Properties predicted by machine learning for materials that may not exist (not calculations):

With ML-r2SCAN, we obtain for Cu and Ge on each other's sites in Sc3CuGeS7 [P63] (charge: 0) an energy to exchange two nearby atoms of 2.6 eV.

With ML-r2SCAN, we obtain for Sc and In on each other's sites in InBe3Sc7N10 [P2/m] (charge: 0) an energy to exchange two nearby atoms of -0.4 eV.

Calculations on Ni and Os on each other's sites in OsNi3Pm2As4 [P-4m2] (charge: 0) with ML-r2SCAN yield an energy to exchange two nearby atoms of 0.1 eV.

Calculations on Mn and Sc on each other's sites in ScMn6O8 [Fm-3m] (charge: 0) with ML-r2SCAN yield an energy to exchange two nearby atoms of 0.8 eV.

Calculations on Pd and Fr on each other's sites in PdFr2Cl6 [Fm-3m] (charge: 0) with ML-r2SCAN+rVV10 yield an energy to exchange two nearby atoms of 4.1 eV.

With ML-r2SCAN, we obtain for Mo and Cs on each other's sites in caesium dimolybdate [Cc] (charge: 0) an energy to exchange two nearby atoms of 5.5 eV.

Calculations on Mg and Se on each other's sites in Bi9Mg14Se21ClF12 [P-1] (charge: 0) with ML-r2SCAN yield an energy to exchange two nearby atoms of 3.8 eV.

Calculations on La and Ti on each other's sites in TiLaAsO [P4/nmm] (charge: 0) with ML-r2SCAN yield an energy to exchange two nearby atoms of 4.3 eV.

With ML-r2SCAN, we obtain for Ta and Si on each other's sites in pentatantalum trisilicide [I4/mcm] (charge: 0) an energy to exchange two nearby atoms of 3.9 eV.

Calculations on Hf and La on each other's sites in LaHfN2 [P63/mmc] (charge: 0) with ML-r2SCAN yield an energy to exchange two nearby atoms of 2.8 eV.

Calculations on Zr and Ti on each other's sites in zirconium titanate [P-1] (charge: 0) with ML-r2SCAN yield an energy to exchange two nearby atoms of 0.3 eV.

With ML-r2SCAN+rVV10, we obtain for As and S on each other's sites in W2AsS10 [P21212] (charge: 0) an energy to exchange two nearby atoms of 1.9 eV.

With ML-r2SCAN, we obtain for La and Mo on each other's sites in MoLa2O6 [R3] (charge: 0) an energy to exchange two nearby atoms of 2.7 eV.

With ML-r2SCAN, we obtain for B and Hf on each other's sites in Hf2BC [P63/mmc] (charge: 0) an energy to exchange two nearby atoms of 9.7 eV.

Calculations on Bi and Mg on each other's sites in Bi2Mg4O9 [P-3c1] (charge: 0) with ML-r2SCAN yield an energy to exchange two nearby atoms of 2.3 eV.

With ML-r2SCAN, we obtain for Ni and As on each other's sites in Ni4Pt15As [P4/mmm] (charge: 0) an energy to exchange two nearby atoms of -0.1 eV.

With ML-r2SCAN, we obtain for B and Ho on each other's sites in HoAlB4 [Cmmm] (charge: 0) an energy to exchange two nearby atoms of 9.3 eV.

Calculations on Ru and Hf on each other's sites in Ru3HfC [Pm-3m] (charge: 0) with ML-r2SCAN yield an energy to exchange two nearby atoms of 5.1 eV.

With ML-r2SCAN, we obtain for Co and Mg on each other's sites in MgCo7Si16 [Fm-3m] (charge: 0) an energy to exchange two nearby atoms of 2.5 eV.

Calculations on Cu and Pt on each other's sites in CuPt [P4/mmm] (charge: 0) with ML-r2SCAN yield an energy to exchange two nearby atoms of 0.4 eV.

Calculations on Y and Te on each other's sites in yttrium sesquitelluride [R-3m] (charge: 0) with ML-r2SCAN+rVV10 yield an energy to exchange two nearby atoms of 7.4 eV.

With ML-r2SCAN, we obtain for Ga and Mg on each other's sites in GaPt5Mg2 [Pbam] (charge: 0) an energy to exchange two nearby atoms of 0.9 eV.

With ML-r2SCAN, we obtain for Sn and Te on each other's sites in SnBaTeO6 [P-6c2] (charge: 0) an energy to exchange two nearby atoms of 1.6 eV.

With ML-r2SCAN, we obtain for Ir and Sn on each other's sites in IrSnO4 [I41md] (charge: 0) an energy to exchange two nearby atoms of 0.0 eV.